# Values estimated by a neural network (not calculations)

[ML-r²SCAN] Mo4In2Mg4K5AsO23 (Cm): birefringence Δn = 0.042
[ML-r²SCAN] SrP2N4 (Cc): birefringence Δn = 0.072
[ML-HSE06, of the electrons alone, at long wavelengths] C14H20N2O3 (C2): birefringence Δn = 0.161
[ML-r²SCAN and HSE06] WU3K2O12 (P-1): birefringence Δn = 0.053
[ML-r²SCAN and HSE06] In3CuP3SO12 (P-1): birefringence Δn = 0.107
[ML-r²SCAN+U and HSE06] PbCrSbO6 (P42nm): birefringence Δn = 0.164
[ML-HSE06] ZnAlSbTe (R3m): birefringence Δn = 0.024
[ML-HSE06] IrCaSr2O6 (Fm-3m): birefringence Δn = 0.007
[ML-HSE06] Ti2Sr2Si3Ge3O18 (P-6c2): birefringence Δn = 0.073
[ML-HSE06] Tb4SN2O2 (F222): birefringence Δn = 0.039
[ML-r²SCANh, of the electrons alone, at long wavelengths] Cs9Ba7MgSnH42Rh7 (P-1): birefringence Δn = 0.087
[ML-PBE0, of the electrons alone, at long wavelengths] Mn2SnO4 (Pbcm): birefringence Δn = 0.040
[ML-r²SCAN+U and HSE06] SiMgP2O8 (P1): birefringence Δn = 0.021
[ML-r²SCAN and r²SCAN+rVV10] C9H7BrO2 (P1): birefringence Δn = 0.330
[ML-HSE06] Sr2BiNbO6 (Cmc21): birefringence Δn = 0.120
[ML-r²SCAN0, of the electrons alone, at long wavelengths] zinc chloride (P3121): birefringence Δn = 0.022